Estimates for ideal, clean interfaces

According to ML-estimated r²SCAN+rVV10, tetragonal FePt(101)/rhombohedral Ba<sub>2</sub>PCl(0001) (remark: this method failed a lab check: work of separation) has a work per unit area to separate the interface into two free surfaces of 0.7 J m-2.